According to ML-r²SCAN+D3, amorphous Ge25Si16Se59 (remark: a learned potential made the glass) has a formation energy of -0.3 eV per atom.
At the ML-r²SCAN+D3 level, glassy Si0.19Sb0.08Te0.73 (remark: a learned potential made the glass) shows a formation energy of 0.0 eV per atom.
At the ML-r²SCAN+D3 level, amorphous As35Te54S11 (remark: a learned potential made the glass) shows a formation energy of 0.1 eV per atom.
According to ML-r²SCAN, glassy Si0.76La0.24O1.88 (remark: a learned potential made the glass) has a formation energy of -3.1 eV per atom.
At the ML-r²SCAN+D3 level, glassy Ge0.5As0.15Se0.04S0.31 (remark: a learned potential made the glass) shows a formation energy of -0.1 eV per atom.
According to ML-r²SCAN+D3, glassy Ge0.24Se0.38O0.38 (remark: a learned potential made the glass) has a formation energy of -0.8 eV per atom.
At the ML-r²SCAN+D3 level, glassy Ge0.3Te0.07S0.63 (remark: a learned potential made the glass) shows a formation energy of -0.2 eV per atom.
At the ML-r²SCAN level, glassy Al0.45Ta0.33Si0.22O1.94 (remark: a learned potential made the glass) shows a formation energy of -3.0 eV per atom.
At the ML-r²SCAN level, glassy Si0.66Ti0.34O2 (remark: a learned potential made the glass) shows a formation energy of -2.9 eV per atom.
At the ML-r²SCAN+D3 level, amorphous As5Ge5Si4Te86 (remark: a learned potential made the glass) shows a formation energy of 0.1 eV per atom.
At the ML-r²SCAN+D3 level, glassy Ga0.07As0.46S0.47 (remark: a learned potential made the glass) shows a formation energy of -0.1 eV per atom.
According to ML-r²SCAN, amorphous As46Al45Sc9 oxide (remark: a learned potential made the glass) has a formation energy of -2.6 eV per atom.
At the ML-r²SCAN+D3 level, glassy Ge0.14Sb0.34Se0.33S0.19 (remark: a learned potential made the glass) shows a formation energy of -0.1 eV per atom.
According to ML-r²SCAN+D3, amorphous Te16Mg8Se76 (remark: a learned potential made the glass) has a formation energy of -0.1 eV per atom.
At the ML-r²SCAN level, glassy silicon yttrium strontium oxynitride (Y/(Si+Y+Sr) = 0.25, Sr/(Si+Y+Sr) = 0.17, N/(N+O) = 0.35) (remark: a learned potential made the glass) shows a formation energy of -2.5 eV per atom.
According to ML-r²SCAN, glassy silicon magnesium yttrium oxynitride (Mg/(Si+Mg+Y) = 0.46, Y/(Si+Mg+Y) = 0.07, N/(N+O) = 0.27) (remark: a learned potential made the glass) has a formation energy of -2.5 eV per atom.
At the ML-r²SCAN level, glassy Y0.66Ta0.29Si0.05O1.81 (remark: a learned potential made the glass) shows a formation energy of -3.4 eV per atom.
According to ML-r²SCAN+D3, amorphous Si21As8Se71 (remark: a learned potential made the glass) has a formation energy of -0.3 eV per atom.
According to ML-r²SCAN, amorphous Si70Al30 oxynitride with 36% N (remark: a learned potential made the glass) has a formation energy of -2.2 eV per atom.
At the ML-r²SCAN level, glassy yttrium silicon tantalum oxynitride (Si/(Y+Si+Ta) = 0.23, Ta/(Y+Si+Ta) = 0.07, N/(N+O) = 0.34) (remark: a learned potential made the glass) shows a formation energy of -2.8 eV per atom.
According to ML-r²SCAN, amorphous As59Al41 oxide (remark: a learned potential made the glass) has a formation energy of -2.4 eV per atom.
At the ML-r²SCAN+D3 level, glassy Ga0.03Si0.09As0.59Te0.11Se0.18 (remark: a learned potential made the glass) shows a formation energy of 0.0 eV per atom.
According to ML-r²SCAN, glassy Mg0.45Si0.42Al0.07La0.06O1.48 (remark: a learned potential made the glass) has a formation energy of -3.0 eV per atom.
At the ML-r²SCAN+D3 level, amorphous Sb31As6Ge12S36Se15 (remark: a learned potential made the glass) shows a formation energy of -0.1 eV per atom.